Estimates, from a fitted model

For each compound: ML-estimated highest phonon frequency [cm^-1]; ML-estimated thermal conductivity [W/m·K]
TmB₂Pd₂C is 1203 14.4
AgTe2Cl is 200 0.53
H₂O₃Ti₂ is 1545 3.44
rubidium hexafluorotitanate(IV) is 636 1.65
Nb₀.₂Zr₀.₈B₂ is 813 83
Bi6W2O15 is 915 1.23
AlS is 478 11.6
lead chloroiodide is 192 0.500
Zr0.9604Hf0.05Sn0.0097Si0.9709V0.0073O4 is 1006 10.1
Sr₈Al₈O₂₃ is 759 4.10
KZnB₃F₁₂ is 1114 1.72
Cu₃S₃ClO (space group R3m, No. 160) is 750 1.00
Y₂.₉₉Nd₀.₀₁Ga₅O₁₂ is 758 8.2
Mg₄Mo₃PbO₁₅ is 968 2.05
Li2Mn3GaCu8 (space group Fd-3m) is 344 28.2
MnCl₄F is 581 1.21